Machine-learning estimates:

* Sc2ThS5 (Pnma), temperature: 300 K: ML-r2SCAN meta-GGA median speed of heat-carrying phonons 2.55 km/s
* NiHfW3O12 (R-3), at 300 K: ML-r2SCAN meta-GGA median speed of heat-carrying phonons 2.04 km/s
* thallium tantalum selenide (Tl3TaSe4) (I-43m), temperature: 300 K: ML-r2SCAN meta-GGA median speed of heat-carrying phonons 1.083 km/s
* Sr2WO5 (Pnma), temperature: 300 K: ML-r2SCAN meta-GGA median speed of heat-carrying phonons 2.50 km/s
* La3Al3MoO12 (P1), temperature: 300 K: ML-r2SCAN meta-GGA median speed of heat-carrying phonons 2.89 km/s
* Sr4Al6O12S (I-43m), at 300 K: ML-r2SCAN meta-GGA median speed of heat-carrying phonons 2.38 km/s
* PrErS3 (Cmcm), temperature: 300 K: ML-r2SCAN meta-GGA median speed of heat-carrying phonons 2.23 km/s
* Mg2AlCr3S8 (R-3m), temperature: 300 K: ML-r2SCAN+rVV10 median speed of heat-carrying phonons 3.58 km/s
* Ca6AuO8 (I4/mmm), temperature: 300 K: ML-r2SCAN meta-GGA median speed of heat-carrying phonons 3.37 km/s
* La4Al2S9 (P21/c), temperature: 300 K: ML-r2SCAN meta-GGA median speed of heat-carrying phonons 2.39 km/s
* VP2Se6 (P1), temperature: 300 K: ML-r2SCAN+rVV10 median speed of heat-carrying phonons 2.03 km/s
* MgFeON (Pca21), at 300 K: ML-r2SCAN meta-GGA median speed of heat-carrying phonons 3.68 km/s
* CaSi2O5 (C2/c), temperature: 300 K: ML-r2SCAN meta-GGA median speed of heat-carrying phonons 4.70 km/s
* K2Mn(TeO3)2 (R-3m), at 300 K: ML-r2SCAN+U median speed of heat-carrying phonons 2.19 km/s
* Sr2FeCrO8 (P-1), temperature: 300 K: ML-r2SCAN meta-GGA median speed of heat-carrying phonons 2.55 km/s
* Zr7RuO16 (P3m1), temperature: 300 K: ML-r2SCAN+U median speed of heat-carrying phonons 3.46 km/s
* Ba5Zn3Co2S5O5 (Pnma), at 300 K: ML-r2SCAN+rVV10 median speed of heat-carrying phonons 2.31 km/s
* ordered Mg0.8Cd0.2Te (I-4), temperature: 300 K: ML-r2SCAN+rVV10 median speed of heat-carrying phonons 1.79 km/s
* CdSnB2P4 (I-4), temperature: 300 K: ML-r2SCAN meta-GGA median speed of heat-carrying phonons 3.11 km/s
* ordered Ba0.2Ca0.8Te (C2/m), temperature: 300 K: ML-r2SCAN+rVV10 median speed of heat-carrying phonons 1.86 km/s
* RbSr2Li2BO5 (Pmmn), temperature: 300 K: ML-r2SCAN meta-GGA median speed of heat-carrying phonons 2.58 km/s
* LiInTiO4 (Pnma), temperature: 300 K: ML-r2SCAN meta-GGA median speed of heat-carrying phonons 3.38 km/s
* HfVGe2O7 (C2), temperature: 300 K: ML-r2SCAN+U median speed of heat-carrying phonons 2.95 km/s
* LaAuSe2 (Pbcm), temperature: 300 K: ML-r2SCAN+rVV10 median speed of heat-carrying phonons 1.52 km/s
* Sb2Se2S (R-3m), temperature: 300 K: ML-r2SCAN+rVV10 median speed of heat-carrying phonons 1.86 km/s
* Na2CaZrSe4 (P2/m), temperature: 300 K: ML-r2SCAN+rVV10 median speed of heat-carrying phonons 2.15 km/s
* HInSiO4 (Pnma), at 300 K: ML-r2SCAN meta-GGA median speed of heat-carrying phonons 3.43 km/s
* Sr2LaCoO5 (Pna21), temperature: 300 K: ML-r2SCAN+U median speed of heat-carrying phonons 2.47 km/s
* CuMn2(AsO4)3 (C2), temperature: 300 K: ML-r2SCAN+U median speed of heat-carrying phonons 2.33 km/s
* LaSiBO5 stillwellite (P31), temperature: 300 K: ML-r2SCAN meta-GGA median speed of heat-carrying phonons 3.31 km/s
* Mg5P2O2 (Ima2), temperature: 300 K: ML-r2SCAN+rVV10 median speed of heat-carrying phonons 3.69 km/s
* MgAl15Hf7AsO40 (Pm), at 300 K: ML-r2SCAN+U median speed of heat-carrying phonons 3.79 km/s